Nd0.6Si0.4O1.24P0.31/4H-SiC was studied in ML-r²SCAN with hybrid band edges (remark: a learned potential made the glass; this method failed a lab check; 4f levels left out), where its conduction-edge offset (Nd0.6Si0.4O1.24P0.31 relative to 4H-SiC) equals 1.03 eV.
Within ML-r²SCAN with hybrid band edges, amorphous Al0.9P0.1S1.6 on Ge (remark: a learned potential made the glass; this method failed a lab check) is found to have a conduction-edge offset (Al0.9P0.1S1.6 relative to Ge) of 2.21 eV.
Hf0.8Tb0.2O1.63N0.18/single-layer WS2 was studied in ML-r²SCAN with hybrid band edges (remark: a learned potential made the glass; this method failed a lab check; 4f levels left out), where its conduction-edge offset (Hf0.8Tb0.2O1.63N0.18 relative to WS2) equals 2.23 eV.
Within ML-r²SCAN with hybrid band edges, Nd0.9Hf0.1O1.55/InGaAs2 (remark: a learned potential made the glass; this method failed a lab check; 4f levels left out) is found to have a conduction-edge offset (Nd0.9Hf0.1O1.55 relative to InGaAs2) of 2.58 eV.
Within ML-r²SCAN with hybrid band edges, Zr0.8La0.2O1.9/4H-SiC (remark: a learned potential made the glass; this method failed a lab check) is found to have a conduction-edge offset (Zr0.8La0.2O1.9 relative to 4H-SiC) of 0.32 eV.
Within ML-r²SCAN with hybrid band edges, Mg0.8Ti0.2O1.2/Si (remark: a learned potential made the glass; this method failed a lab check) is found to have a conduction-edge offset (Mg0.8Ti0.2O1.2 relative to Si) of 1.37 eV.
Within ML-r²SCAN with hybrid band edges, SrTiO3/single-layer MoS2 (remark: a learned potential made the glass; this method failed a lab check) is found to have a conduction-edge offset (SrTiO3 relative to MoS2) of 3.11 eV.
amorphous Ta0.7Y0.3O2.2 on Si was studied in ML-r²SCAN with hybrid band edges (remark: a learned potential made the glass; this method failed a lab check), where its conduction-edge offset (Ta0.7Y0.3O2.2 relative to Si) equals 0.90 eV.
Within ML-r²SCAN with hybrid band edges, N0.8Ga0.2O1.5/4H-SiC (remark: a learned potential made the glass; this method failed a lab check) is found to have a conduction-edge offset (N0.8Ga0.2O1.5 relative to 4H-SiC) of 1.50 eV.
Within ML-r²SCAN with hybrid band edges, Y0.7La0.3O1.5/InAs (remark: a learned potential made the glass; this method failed a lab check) is found to have a conduction-edge offset (Y0.7La0.3O1.5 relative to InAs) of 3.20 eV.
amorphous Ga0.6Si0.4O1.7 on SiGe was studied in ML-r²SCAN with hybrid band edges (remark: a learned potential made the glass; this method failed a lab check), where its conduction-edge offset (Ga0.6Si0.4O1.7 relative to SiGe) equals 0.90 eV.
Si0.7Sr0.3O1.7/3C-SiC was studied in ML-r²SCAN with hybrid band edges (remark: a learned potential made the glass; this method failed a lab check), where its conduction-edge offset (Si0.7Sr0.3O1.7 relative to 3C-SiC) equals 3.37 eV.
amorphous In2Sr2O5 on 4H-SiC was studied in ML-r²SCAN with hybrid band edges (remark: a learned potential made the glass; this method failed a lab check), where its conduction-edge offset (In2Sr2O5 relative to 4H-SiC) equals -1.64 eV.
Within ML-r²SCAN with hybrid band edges, Sr0.9Hf0.1O1.1/GaN (remark: a learned potential made the glass; this method failed a lab check) is found to have a conduction-edge offset (Sr0.9Hf0.1O1.1 relative to GaN) of 1.20 eV.
Ba0.9Ga0.1O1.05/4H-SiC was studied in ML-r²SCAN with hybrid band edges (remark: a learned potential made the glass; this method failed a lab check), where its conduction-edge offset (Ba0.9Ga0.1O1.05 relative to 4H-SiC) equals -0.37 eV.
Within ML-r²SCAN with hybrid band edges, La0.7Al0.3O1.5/single-layer WSe2 (remark: a learned potential made the glass; this method failed a lab check) is found to have a conduction-edge offset (La0.7Al0.3O1.5 relative to WSe2) of 2.92 eV.
Nb0.6Lu0.4O2.1/GaN was studied in ML-r²SCAN with hybrid band edges (remark: a learned potential made the glass; this method failed a lab check), where its conduction-edge offset (Nb0.6Lu0.4O2.1 relative to GaN) equals 1.00 eV.
Within ML-r²SCAN with hybrid band edges, Hf0.7Ta0.3O2.15/InGaAs2 (remark: a learned potential made the glass; this method failed a lab check) is found to have a conduction-edge offset (Hf0.7Ta0.3O2.15 relative to InGaAs2) of 2.56 eV.
TaO2.14N0.24/GaN was studied in ML-r²SCAN with hybrid band edges (remark: a learned potential made the glass; this method failed a lab check), where its conduction-edge offset (Ta1O2.14N0.24 relative to GaN) equals 1.03 eV.
Within ML-r²SCAN with hybrid band edges, Y0.7Lu0.3O1.5/4H-SiC (remark: a learned potential made the glass; this method failed a lab check) is found to have a conduction-edge offset (Y0.7Lu0.3O1.5 relative to 4H-SiC) of -0.13 eV.
amorphous Y1O1.29As0.14 on 4H-SiC was studied in ML-r²SCAN with hybrid band edges (remark: a learned potential made the glass; this method failed a lab check), where its conduction-edge offset (Y1O1.29As0.14 relative to 4H-SiC) equals -0.16 eV.
Within ML-r²SCAN with hybrid band edges, La0.6Sc0.4O1.5/InGaAs2 (remark: a learned potential made the glass; this method failed a lab check) is found to have a conduction-edge offset (La0.6Sc0.4O1.5 relative to InGaAs2) of 2.80 eV.
Within ML-r²SCAN with hybrid band edges, Ta0.7Y0.3O2.2/Ge7Sn (remark: a learned potential made the glass; this method failed a lab check) is found to have a conduction-edge offset (Ta0.7Y0.3O2.2 relative to Ge7Sn) of 2.37 eV.
Within ML-r²SCAN with hybrid band edges, amorphous Hf0.9Tb0.1O1.95 on GaN (remark: a learned potential made the glass; this method failed a lab check; 4f levels left out) is found to have a conduction-edge offset (Hf0.9Tb0.1O1.95 relative to GaN) of 1.85 eV.